Ga₀.₆₂₅Al₀.₃₇₅Sb/AlSb, pseudomorphic on GaSb(110) | ML-HSE06 + spin-orbit coupling (remark: this method failed a lab check) | electron barrier from the first layer into the second: 0.12 eV